Estimates for ideal, clean interfaces

When tetragonal PdHg(110) with an orthorhombic YSi(010) overlayer is calculated with ML-r2SCAN+rVV10, the work of separation is 2.2 J/m².
We ran ML-r2SCAN+rVV10 on orthorhombic WP₂(021) with a tetragonal WSi₂(001) overlayer and found that its work of separation is 2.2 J/m².
We ran ML-r2SCAN+rVV10 on cubic PrPt₂(110) with a cubic Co₂MnGe(110) overlayer and found that its work of separation is 3.2 J/m².
When Re(0001) on CaO(001) (rock salt structure) is calculated with ML-r2SCAN+rVV10 (remark: this method failed a lab check: a work of adhesion's change between two substrates), the work of separation is 1.1 J/m².
When cubic RbCl(100) with a cubic Al(100) overlayer is calculated with ML-r2SCAN+rVV10 (remark: this method failed a lab check: work of separation), the work of separation is 0.2 J/m².
We ran ML-r2SCAN+rVV10 on Fm-3m Pb(111) on Cmcm CaAg(010) and found that its work of separation is 1.2 J/m².
We ran ML-r2SCAN+rVV10 on cubic TiTc(110) with a tetragonal Sn(101) overlayer and found that its work of separation is 3 J/m².
When tetragonal TaRu(110) with a cubic YNi₂(111) overlayer is calculated with ML-r2SCAN+rVV10, the work of separation is 3.8 J/m².
We ran ML-r2SCAN+rVV10 on cubic ScNiSb(110) with a hexagonal C(0001) overlayer (remark: this method failed a lab check: work of separation) and found that its work of separation is 0.4 J/m².
When P-3m1 CaMg2N2(10-11) on I-42d MgGeAs2(110) is calculated with ML-r2SCAN+rVV10, the work of separation is 0.7 J/m².
We ran ML-r2SCAN+rVV10 on Pd(111) on PbO(001) (remark: this method failed a lab check: a work of adhesion's change between two substrates) and found that its work of separation is 1.3 J/m².
We ran ML-r2SCAN+rVV10 on P6/mmm BaAg5(0001) on P6322 BaAl2O4(10-10) (remark: this method failed a lab check: work of separation) and found that its work of separation is 1.6 J/m².
We ran ML-r2SCAN+rVV10 on Cmce CoGe2(111) on Pm-3m MgPd(111) and found that its work of separation is 2.4 J/m².
We ran ML-r2SCAN+rVV10 on cubic ZnAl₂S₄(100) with a rhombohedral BaSiF₆(10-10) overlayer and found that its work of separation is 0.5 J/m².
We ran ML-r2SCAN+rVV10 on Pm-3m HfRu(100) on Pa-3 RuTe2(100) (remark: this method failed a lab check: work of separation) and found that its work of separation is 2.9 J/m².
We ran ML-r2SCAN+rVV10 on P-3m1 La2O2Se(01-11) on F-43m BAs(110) and found that its work of separation is 0.8 J/m².